Surrogate-model predictions

surrogate HSE06 run on wurtzite GaN (P63mc), B on Ga's site next to W on Ga's site finished: fixed-charge binding energy for B_Ga(0) + W_Ga(0) → B_Ga–W_Ga(0) = 0.27 eV
surrogate r2SCAN run on Al2O3 (C2/m), migration of interstitial Ru, θ-phase, charge 0 finished: activation energy for migration = 0.65 eV